Estimates for ideal, clean interfaces

[ML-predicted r2SCAN+rVV10] ScPdSb(110) (F4̄3m)/LaGaO₃(100) (Pnma): work of separation (WoS) = 1.54 J m-2
[ML-predicted r2SCAN+rVV10] TaN(101̄0) (P6̄2m)/Pb(100) (Fm3̄m): work of separation (WoS) = 2.1 J m-2
[ML-predicted r2SCAN+rVV10] Pm-3m NbRh3(100) on Pnma PtSi(011): work of separation (WoS) = 3.92 J m-2
[ML-predicted r2SCAN+rVV10] P4/mmm MnAl(201) on Fm-3m CoSi2(110): work of separation (WoS) = 3.65 J m-2
[ML-predicted r2SCAN+rVV10] FeNi(101) (P4/mmm)/Sc₂C(101̄0) (P3̄m1): work of separation (WoS) = 2.53 J m-2
[ML-predicted r2SCAN+rVV10] CaTi₂O₄(010) (Cmcm)/SrMg(100) (Pm3̄m): work of separation (WoS) = 1.8 J m-2
[ML-predicted r2SCAN+rVV10] Ti₅Si₃(0001) (P6₃/mcm)/Ti(101̄0) (P6₃/mmc): work of separation (WoS) = 4.21 J m-2
[ML-predicted r2SCAN+rVV10] Ba₃SiO₅(110) (I4/mcm)/YCuO₂(101̄0) (P6₃/mmc): work of separation (WoS) = 0.99 J m-2
[ML-predicted r2SCAN+rVV10] Fm-3m Li2Te(110) on I-42d CuInTe2(110): work of separation (WoS) = 0.79 J m-2
[ML-predicted r2SCAN+rVV10] Nb(110) on IrSi(011) (MnP structure) (remark: this method has passed no lab check, and failed one on pairs that react): interfacial cleavage energy = 4.2 J m-2
[ML-predicted r2SCAN+rVV10] Cu(100) (Fm3̄m)/Cu₃NbSe₄(100) (P4̄3m) (remark: this method failed a lab check: work of separation): work of separation (WoS) = 1.11 J m-2
[ML-predicted r2SCAN+rVV10] Ni₂Si(101) (Pnma)/BaMg₂P₂(0001) (P3̄m1) (remark: this method failed a lab check: work of separation): work of separation (WoS) = 1.73 J m-2
[ML-predicted r2SCAN+rVV10] TiB(101) (Pnma)/Nb₃Sn(100) (Pm3̄n): work of separation (WoS) = 4.21 J m-2
[ML-predicted r2SCAN+rVV10] MnF₂(110) (P4₂/mnm)/SiO₂(100) (P4₁2₁2): work of separation (WoS) = 1.87 J m-2
[ML-predicted r2SCAN+rVV10] Pnma ZrGe(001) on Pnma Ir3Si4(100): work of separation (WoS) = 2.54 J m-2
[ML-predicted r2SCAN+rVV10] NbSb₂(201̄) (C2/m)/RuAl(111) (Pm3̄m): work of separation (WoS) = 3.14 J m-2
[ML-predicted r2SCAN+rVV10] Dy(0001) (P6₃/mmc)/Mo₅Si₃(101) (I4/mcm): work of separation (WoS) = 3.55 J m-2
[ML-predicted r2SCAN+rVV10] ZnSiN₂(100) (Pna2₁)/Na₂PtO₂(011) (Immm): work of separation (WoS) = 1.64 J m-2
[ML-predicted r2SCAN+rVV10] Pd₃B(110) (Pnma)/Zr₉S₂(001) (I4₁/amd): work of separation (WoS) = 4.35 J m-2
[ML-predicted r2SCAN+rVV10] Re(0001) on LaPO4(001) (monazite structure) (remark: this method failed a lab check: a work of adhesion's change between two substrates): interfacial cleavage energy = 1.01 J m-2
[ML-predicted r2SCAN+rVV10] Ir₃Si(110) (I4/mcm)/HoMg(110) (Pm3̄m): work of separation (WoS) = 4.48 J m-2
[ML-predicted r2SCAN+rVV10] Hf(0001) on Al2O3(11−20) (corundum structure) (remark: this method failed a lab check: a work of adhesion's change between two substrates): interfacial cleavage energy = 2.3 J m-2
[ML-predicted r2SCAN+rVV10] Ir(100) (Fm3̄m)/YPo(100) (Fm3̄m): work of separation (WoS) = 3.35 J m-2
[ML-predicted r2SCAN+rVV10] P6/mmm YSi2(10-10) on C2 Ni5Ge3(100): work of separation (WoS) = 3.36 J m-2